These calculated values have been blurred a little, so none is exact.

Property: pairing energy ((Zn$_{\mathrm{Ga}}$–Va$_{\mathrm{Ga}}$)$^{0}$ formed from Zn$_{\mathrm{Ga}}^{-1}$ + Va$_{\mathrm{Ga}}^{+1}$, energy cost of separating the pair); system: a Zn$_{\mathrm{Ga}}$-Va$_{\mathrm{Ga}}$ pair in GaN (gallium nitride) (remark: Zn_Ga–v_Ga(0) can rearrange into a lower defect; the host may rearrange around Zn_Ga–v_Ga(0); Zn_Ga–v_Ga can rearrange into a lower defect); approximate r2SCAN meta-GGA value: 0.44 eV.
The approximate HSE06 hybrid DFT functional places the pairing energy (Fermi level at the valence band maximum, energy cost of separating the pair) for a Te$_{\mathrm{As}}$-Te$_{\mathrm{As}}$ pair in CuAu-I ordered GaInAs$_2$ (No. 115, an ordered alloy) at about -0.14 eV.
The entry for a Nb$_{\mathrm{Hf}}$-Si$_{\mathrm{Hf}}$ pair in monoclinic hafnium oxide records the approximate HSE06 hybrid DFT pairing energy ((Nb$_{\mathrm{Hf}}$–Si$_{\mathrm{Hf}}$)$^{+2}$ formed from Nb$_{\mathrm{Hf}}^{+1}$ + Si$_{\mathrm{Hf}}^{+1}$, energy cost of separating the pair) as about -0.12 eV.
In the case of a C$_{\mathrm{Si}}$-Ga$_{\mathrm{Si}}$ pair in alpha-quartz silica (No. 154), the pairing energy (Fermi level in the middle of the gap, energy cost of separating the pair) from approximate HSE06 hybrid DFT is about 0.41 eV.
The approximate HSE06 hybrid DFT result for the pairing energy (Fermi level at the valence band maximum, energy cost of separating the pair) of Cu on Ga's site next to Si on Ga's site in zinc-blende GaAs (F-43m) is 0.2 eV.
The short answer is that the approximate r2SCAN meta-GGA pairing energy ((O$_{\mathrm{i}}$–O$_{\mathrm{i}}$)$^{+2}$ formed from O$_{\mathrm{i}}^{+1}$ + O$_{\mathrm{i}}^{+1}$, energy cost of separating the pair) for interstitial O next to interstitial O in 4H-SiC (P63mc) (remark: O_i–O_i(+2) can rearrange into a lower defect) is about 1.21 eV.
The approximate HSE06 hybrid DFT pairing energy ((F$_{\mathrm{O}}$–O$_{\mathrm{i}}$)$^{+1}$ formed from F$_{\mathrm{O}}^{+1}$ + O$_{\mathrm{i}}^{0}$, energy cost of separating the pair) for a F$_{\mathrm{O}}$-O$_{\mathrm{i}}$ pair in monoclinic HfZrO$_4$ (HZO) (No. 7, an ordered alloy) (remark: the host may rearrange around F_O–O_i(+1)) is -0.24 eV.
Entry for a C$_{\mathrm{O}}$-Va$_{\mathrm{O}}$ pair in polar orthorhombic hafnium oxide (No. 29): approximate HSE06 hybrid DFT pairing energy ((C$_{\mathrm{O}}$–Va$_{\mathrm{O}}$)$^{-4}$ formed from C$_{\mathrm{O}}^{-2}$ + Va$_{\mathrm{O}}^{-2}$, energy cost of separating the pair) = -0.1 eV.
With exchange and correlation described by approximate HSE06 hybrid DFT, the pairing energy ((Cl$_{\mathrm{O}}$–F$_{\mathrm{O}}$)$^{+2}$ formed from Cl$_{\mathrm{O}}^{+1}$ + F$_{\mathrm{O}}^{+1}$, energy cost of separating the pair) for Cl on O's site next to F on O's site in monoclinic ZrO2 (P21/c) is about 0.19 eV.
The predicted pairing energy (Fermi level in the middle of the gap, energy cost of separating the pair) for a B$_{\mathrm{Si}}$-F$_{\mathrm{i}}$ pair in Si (silicon), using approximate HSE06 hybrid DFT, is 0.58 eV.
Within approximate PBE0, the pairing energy ((Mg$_{\mathrm{Ga}}$–Va$_{\mathrm{Ga}}$)$^{-4}$ formed from Mg$_{\mathrm{Ga}}^{-1}$ + Va$_{\mathrm{Ga}}^{-3}$, energy cost of separating the pair) for a Mg$_{\mathrm{Ga}}$-Va$_{\mathrm{Ga}}$ pair in monoclinic gallium oxide (remark: Mg_Ga–v_Ga(-4) may not be converged; Mg_Ga–v_Ga can rearrange into a lower defect; v_Ga can rearrange into a lower defect) comes to about -1.08 eV.
Turning to a Mg$_{\mathrm{Zn}}$-W$_{\mathrm{In}}$ pair in monoclinic InGaZnO$_4$ (IGZO) (No. 10, an ordered alloy), the approximate HSE06 hybrid DFT pairing energy (Fermi level at the conduction band minimum, energy cost of separating the pair) amounts to -0.2 eV.
